At the ML-r²SCAN, quasi-harmonic to first order level, ordered Cs0.5Na0.5Si3As3 (P21/m) shows an αV/3 at 300 K (r2SCAN) of 14.2 ×10⁻⁶ K⁻¹. At the ML-DFT (r2SCAN) level, Nb3B4 (Immm) shows a direction-averaged coefficient of linear thermal expansion (CLTE) at 300 K of 5.2 ×10⁻⁶ K⁻¹. According to ML-r²SCAN+rVV10, quasi-harmonic to first order, CdIn2SiAs4 (Pm) has an αV/3 at 300 K (r2SCAN) of 5.6 ×10⁻⁶ K⁻¹. According to ML-r²SCAN, quasi-harmonic to first order, Y4MnSn12 (Im-3m) has an αV/3 at 300 K (r2SCAN) of 18.4 ×10⁻⁶ K⁻¹. According to ML-DFT (r2SCAN), Mg4BeS5 (I-4m2) has a direction-averaged coefficient of linear thermal expansion (CLTE) at 300 K of 5.8 ×10⁻⁶ K⁻¹. According to ML-DFT (r2SCAN), NbVMoFe (F-43m) has a direction-averaged coefficient of linear thermal expansion (CLTE) at 300 K of 7.1 ×10⁻⁶ K⁻¹. At the ML-r²SCAN, quasi-harmonic to first order level, Ca5Y3S8 (R-3m) shows an αV/3 at 300 K (r2SCAN) of 12.3 ×10⁻⁶ K⁻¹. According to ML-DFT (r2SCAN), HfC (Fm-3m) has a direction-averaged coefficient of linear thermal expansion (CLTE) at 300 K of 5.4 ×10⁻⁶ K⁻¹. According to ML-r²SCAN, quasi-harmonic to first order, YHf4N6 (Cmcm) has an αV/3 at 300 K (r2SCAN) of 6.5 ×10⁻⁶ K⁻¹. According to ML-DFT (r2SCAN), SnIrTe (P213) has a direction-averaged coefficient of linear thermal expansion (CLTE) at 300 K of 8.4 ×10⁻⁶ K⁻¹. At the ML-r²SCAN, quasi-harmonic to first order level, PrBO3 (Pnma) shows an αV/3 at 300 K (r2SCAN) of 11.4 ×10⁻⁶ K⁻¹. According to ML-r²SCAN, quasi-harmonic to first order, Ni2B2O5 (P-1) has an αV/3 at 300 K (r2SCAN) of 7.8 ×10⁻⁶ K⁻¹. At the ML-DFT (r2SCAN) level, ordered PbZr0.5Ti0.5O3 (P4mm) shows a direction-averaged coefficient of linear thermal expansion (CLTE) at 300 K of 5.9 ×10⁻⁶ K⁻¹. At the ML-DFT (r2SCAN) level, La4Ce3UO8 (P-1) shows a direction-averaged coefficient of linear thermal expansion (CLTE) at 300 K of 9.4 ×10⁻⁶ K⁻¹. According to ML-r²SCAN, quasi-harmonic to first order, Os15PdSi16 (R3) has an αV/3 at 300 K (r2SCAN) of 4.1 ×10⁻⁶ K⁻¹. According to ML-r²SCAN, quasi-harmonic to first order, Y3Zr3NbFe2Sn3 (P4/mmm) has an αV/3 at 300 K (r2SCAN) of 9.4 ×10⁻⁶ K⁻¹. At the ML-r²SCAN, quasi-harmonic to first order level, TiN (Fm-3m) shows an αV/3 at 300 K (r2SCAN) of 6.9 ×10⁻⁶ K⁻¹. According to ML-DFT (r2SCAN), ZrV6Zn5Ru4Rh2 (Cmmm) has a direction-averaged coefficient of linear thermal expansion (CLTE) at 300 K of 8.8 ×10⁻⁶ K⁻¹. At the ML-DFT (r2SCAN) level, Hf3SiC2 (P63/mmc) shows a direction-averaged coefficient of linear thermal expansion (CLTE) at 300 K of 6.5 ×10⁻⁶ K⁻¹. According to ML-r²SCAN, quasi-harmonic to first order, FeSnGeSbO8 (R3m) has an αV/3 at 300 K (r2SCAN) of 4.5 ×10⁻⁶ K⁻¹. At the ML-r²SCAN, quasi-harmonic to first order level, Sc3IrO (Cmcm) shows an αV/3 at 300 K (r2SCAN) of 11.2 ×10⁻⁶ K⁻¹. At the ML-r²SCAN, quasi-harmonic to first order level, Tb2ZrSc2TeO11 (Cmcm) shows an αV/3 at 300 K (r2SCAN) of 6.3 ×10⁻⁶ K⁻¹. At the ML-r²SCAN, quasi-harmonic to first order level, YMn4B4 (P2/c) shows an αV/3 at 300 K (r2SCAN) of 8.4 ×10⁻⁶ K⁻¹. According to ML-r²SCAN, quasi-harmonic to first order, BaMgF4 (Cmc21) has an αV/3 at 300 K (r2SCAN) of 18.4 ×10⁻⁶ K⁻¹.